## Ca<sub>5</sub>Ga<sub>6</sub>Te<sub>14</sub> (Cmc2<sub>1</sub>)
ML-r²SCAN results
electronic dielectric constant: 8.3

## K<sub>2</sub>Zr<sub>4</sub>As<sub>3</sub>P<sub>3</sub>O<sub>24</sub> (R-3c)
ML-r²SCAN results
electronic dielectric constant: 2.96